Calculated results with some random noise added

Calculations on interstitial Ag diffusion in C (Fd-3m) (diamond-cubic, charge 0, unpaired electrons: 3) with approximate HSE06 (remark: If the spin changes on the way, to 1 unpaired electrons, the barrier in r2SCAN could be as low as 4.51 eV; If the spin changes on the way, to 1 unpaired electrons, the barrier in HSE06 could be as low as 4.36 eV) yield a migration enthalpy (in all three dimensions) of 6.51 eV.

With approximate r2SCAN, we obtain for interstitially diffusing Mo carrying total charge +2 in polar orthorhombic HfO2 (remark: If the spin changes on the way, to 2 unpaired electrons, the barrier in r2SCAN could be as low as 2.79 eV; If the spin changes on the way, to 2 unpaired electrons, the barrier in HSE06 could be as low as 2.98 eV) a hopping barrier for long-range diffusion (along [1 0 0]) of 3.07 eV.

Calculations on the +1 state of the Cu interstitial in ZrO2 (P21/c) (monoclinic) with approximate HSE06 yield a migration energy (within the (1 0 0) plane) of 2.01 eV.

With approximate r2SCAN, we obtain for the Y_Al-V_Al pair, q = -3 in AlN (wurtzite) an energy barrier for diffusion (excluding formation) (within the (0 0 1) plane) of 2.56 eV.

With approximate r2SCAN, we obtain for interstitial He diffusion in Cu2O (Pn-3m) (cuprite, charge 0) a hopping barrier for long-range diffusion (in all three dimensions) of 0.16 eV.

Calculations on Be migration by the vacancy mechanism in Sc2O3 (Ia-3) (bixbyite, on Sc's site, paired with a vacancy of Sc, charge -4) with approximate r2SCAN (remark: The guest and the vacancy have formal charges of one sign, so they may repel, and be kept together only by the definition) yield a migration barrier (in all three dimensions) of 2.53 eV.

Calculations on N(i) carrying total charge -1 in Y3Al5O12 (Ia-3d) (garnet) with approximate r2SCAN yield a migration barrier (along [1 1 -1]) of 0.57 eV.

With approximate r2SCAN, we obtain for Ta(i)(+4) in InP (zinc-blende, unpaired electrons: 1) an activation energy for migration (in all three dimensions) of 2.1 eV.

Calculations on Mn_int carrying total charge +1 in ZnSe (zinc-blende, unpaired electrons: 4) with approximate r2SCAN yield a rate-limiting migration barrier (in all three dimensions) of 0.21 eV.

With approximate r2SCAN, we obtain for S_int [-2] in LiTaO3 (rhombohedral) (remark: In r2SCAN a form with the displaced host atom further from the guest, or the host further rearranged, lies up to 0.3 eV below the lowest compact form; The lowest form's or the saddle's largest moves, in the smaller cell and then in HSE06, add up to over 0.8 Å, so HSE06's value is less sure) a diffusion barrier (along [1 -1 -1]) of 1.02 eV.

Calculations on mobile interstitial Zn in the 0 charge state in BeO (P63mc) (wurtzite) with approximate HSE06 yield a migration barrier (within the (0 0 1) plane) of 1.51 eV.

With approximate r2SCAN, we obtain for diffusing S interstitials with charge 0 in tetragonal SrTiO3 a migration barrier (in all three dimensions) of 0 eV.